Estimates for ideal, clean interfaces

Within ML-r2SCAN+rVV10, cubic V3Sb (110)/tetragonal CaWO4 (112) (remark: this method failed a lab check: work of separation) is found to have a separation work of 2.25 J m⁻².
Within ML-r2SCAN+rVV10, cubic RuAl (100)/rhombohedral PdCoO2 (01-12) is found to have a separation work of 3.13 J m⁻².
Within ML-r2SCAN+rVV10, a Ga (010)/Pt-terminated PtCoO2 (0001) (delafossite type) stack (remark: this method has passed no lab check, and failed one on pairs that react) is found to have an ideal work of separation (W_sep) of 4.54 J m⁻².
Within ML-r2SCAN+rVV10, a Ca (001)/C (110) (diamond structure) stack (remark: this method failed its lab check) is found to have an ideal work of separation (W_sep) of 2.8 J m⁻².
P6/mmm YB2(10-10) on P-62m TaN(10-10) was studied in ML-r2SCAN+rVV10, where its separation work equals 4.24 J m⁻².
Within ML-r2SCAN+rVV10, Pm-3m TmTl(111) on Im-3m Ta(111) is found to have a separation work of 2.93 J m⁻².
I41md TaAs(101) on Fm-3m CsF(110) was studied in ML-r2SCAN+rVV10 (remark: this method failed a lab check: work of separation), where its separation work equals 0.3 J m⁻².
cubic Co2MnSi (110)/orthorhombic CaSnO3 (100) was studied in ML-r2SCAN+rVV10 (remark: this method failed a lab check: work of separation), where its separation work equals 1.95 J m⁻².
Within ML-r2SCAN+rVV10, orthorhombic CoGe2 (201)/cubic GaN (110) (remark: this method failed a lab check: work of separation) is found to have a separation work of 1.68 J m⁻².
Within ML-r2SCAN+rVV10, cubic NaBr (100)/orthorhombic As2O5 (100) is found to have a separation work of 0.63 J m⁻².
monoclinic NbTe2 (20-1)/hexagonal AlN (11-20) was studied in ML-r2SCAN+rVV10 (remark: this method failed a lab check: work of separation), where its separation work equals 0.41 J m⁻².
a CuPd (110)/HfSi (111) (FeB type) stack was studied in ML-r2SCAN+rVV10 (remark: this method has passed no lab check, and failed one on pairs that react), where its ideal work of separation (W_sep) equals 3.58 J m⁻².
Within ML-r2SCAN+rVV10, tetragonal MnIr (110)/cubic ScPt (111) is found to have a separation work of 3.72 J m⁻².
Within ML-r2SCAN+rVV10, P63/m Ti3Se4(10-10) on Pmmn Cu3Al(100) is found to have a separation work of 1.41 J m⁻².
Within ML-r2SCAN+rVV10, P42/mnm V8N(100) on F-43m BeTe(100) (remark: this method failed a lab check: work of separation) is found to have a separation work of 2.62 J m⁻².
Within ML-r2SCAN+rVV10, hexagonal SrPd5 (10-10)/tetragonal Bi2O2Se (112) (remark: this method failed a lab check: work of separation) is found to have a separation work of 1.68 J m⁻².
tetragonal Mo2N (001)/cubic MgRh2O4 (100) was studied in ML-r2SCAN+rVV10 (remark: this method failed a lab check: work of separation), where its separation work equals 3.5 J m⁻².
Within ML-r2SCAN+rVV10, cubic Cu (111)/orthorhombic Ag2GeS3 (010) (remark: this method failed a lab check: work of separation) is found to have a separation work of 1.47 J m⁻².
Within ML-r2SCAN+rVV10, an Al (111)/RuO2 (110) (rutile type) stack (remark: this method has passed no lab check, and failed one on pairs that react) is found to have an ideal work of separation (W_sep) of 3.48 J m⁻².
tetragonal SrMoO4 (101)/trigonal SiO2 (01-11) was studied in ML-r2SCAN+rVV10, where its separation work equals 0.65 J m⁻².
cubic PtIn2 (111)/trigonal PdTe2 (0001) was studied in ML-r2SCAN+rVV10, where its separation work equals 1.06 J m⁻².
Within ML-r2SCAN+rVV10, hexagonal Tm (0001)/hexagonal Ho (0001) is found to have a separation work of 2.53 J m⁻².
cubic Ge (111)/rhombohedral KHoS2 (0001) was studied in ML-r2SCAN+rVV10, where its separation work equals 0.33 J m⁻².
triclinic Mg2V2O7 (001)/monoclinic BaO2H2 (001) was studied in ML-r2SCAN+rVV10, where its separation work equals 1.22 J m⁻².